Estimates, from a fitted model

Columns: ML-estimated thermal conductivity k [W m⁻¹ K⁻¹]; ML-estimated melting point [kelvin]
aluminum gallium nitride (Al0.8Ga0.2N): 27.3, 2465
cadmium calcium fluoride (Cd0.93Ca0.07F2): 2.68, 1302
Rb2OsHI5O: 0.58, 618
GeHf2N4: 5.4, 2107
Tb2HgZn6: 20.0, 1205
Rb2LuScF8: 1.88, 1265
magnesium selenide (MgSe2): 2.87, 1217
Au1.44Rh1.56Ge: 10.6, 1326